| compound | theory | remark | result |
|---|---|---|---|
| In0.1875Al0.8125As0.8125Sb0.1875/GaAs heterojunction on a (001) GaAs substrate | ML-HSE06+SOC | this method failed a lab check | conduction-band offset (GaAs minus In0.1875Al0.8125As0.8125Sb0.1875) -0.08 eV |
| GeSn (Sn content 6.25%)/GaAsSb (Sb content 50%) heterojunction on a (001) InP substrate | ML-HSE06+SOC | this method failed a lab check | conduction-band offset (GaAs0.5Sb0.5 minus Ge0.9375Sn0.0625) 0.36 eV |
| InGaAs (In content 87.5%)/InGaAs (In content 18.75%) heterojunction on a (110) GaSb substrate | ML-HSE06+SOC | this method failed a lab check | conduction-band offset (In0.1875Ga0.8125As minus In0.875Ga0.125As) -0.07 eV |
| In0.1875Al0.8125As0.25Sb0.75/AlAsSb (Sb content 87.5%) heterojunction on a (001) GaSb substrate | ML-HSE06+SOC | this method failed a lab check | conduction-band offset (AlAs0.125Sb0.875 minus In0.1875Al0.8125As0.25Sb0.75) 0.00 eV |
| GaAsSb (Sb content 18.75%)/InAlAs (In content 50%) heterojunction on a (001) GaAs substrate | ML-HSE06+SOC | this method failed a lab check | conduction-band offset (In0.5Al0.5As minus GaAs0.8125Sb0.1875) 0.12 eV |
| InGaN (In content 37.5%)/In0.0625Al0.0625Ga0.875N heterojunction on a (10−10) ZnO substrate | ML-HSE06+SOC | this method failed a lab check | conduction-band offset (In0.0625Al0.0625Ga0.875N minus In0.375Ga0.625N) 0.73 eV |
| InGaAs (In content 12.5%)/InGaAs (In content 68.75%) heterojunction on a (001) InP substrate | ML-HSE06+SOC | this method failed a lab check | conduction-band offset (In0.6875Ga0.3125As minus In0.125Ga0.875As) -0.22 eV |
| GaAsSb (Sb content 43.75%)/AlAsSb (Sb content 87.5%) heterojunction on a (001) InP substrate | ML-HSE06+SOC | this method failed a lab check | conduction-band offset (AlAs0.125Sb0.875 minus GaAs0.5625Sb0.4375) 0.41 eV |
| CdTe/ZnMgO (Zn content 50%) heterojunction on a (110) CdTe substrate | ML-HSE06+SOC | this method failed a lab check | conduction-band offset (Zn0.5Mg0.5O minus CdTe) -0.48 eV |
| AlGaP (Al content 87.5%)/GaAsP (P content 81.25%) heterojunction on a (001) GaAs substrate | ML-HSE06+SOC | this method failed a lab check | conduction-band offset (GaAs0.1875P0.8125 minus Al0.875Ga0.125P) 0.37 eV |
| GaAsP (P content 6.25%)/Al0.125Ga0.875As0.6875Sb0.3125 heterojunction on a (001) InP substrate | ML-HSE06+SOC | this method failed a lab check | conduction-band offset (Al0.125Ga0.875As0.6875Sb0.3125 minus GaAs0.9375P0.0625) 0.18 eV |
| Cd0.25Mg0.75S0.0625Se0.9375/In0.25Al0.75As on InP(001) | ML-HSE06+SOC | this method failed a lab check | conduction-band offset (In0.25Al0.75As minus Cd0.25Mg0.75S0.0625Se0.9375) 0.22 eV |
| CdSSe (Se content 12.5%)/InAsP (P content 25%) heterojunction on a (001) InAs substrate | ML-HSE06+SOC | this method failed a lab check | conduction-band offset (InAs0.75P0.25 minus CdS0.875Se0.125) -0.27 eV |
| ZnSTe (Te content 81.25%)/InAlP (In content 87.5%) heterojunction on a (001) AlAs0.25P0.75 substrate | ML-HSE06+SOC | this method failed a lab check | conduction-band offset (In0.875Al0.125P minus ZnS0.1875Te0.8125) -0.41 eV |
| InAlP (In content 12.5%)/In0.125Ga0.875As0.8125P0.1875 heterojunction on a (001) AlP substrate | ML-HSE06+SOC | this method failed a lab check | conduction-band offset (In0.125Ga0.875As0.8125P0.1875 minus In0.125Al0.875P) 0.36 eV |
| GaN/MgZnO (Mg content 12.5%) heterojunction on a (0001) Al0.1875Ga0.8125N substrate | ML-HSE06+SOC | this method failed a lab check | conduction-band offset (Mg0.125Zn0.875O minus GaN) -0.22 eV |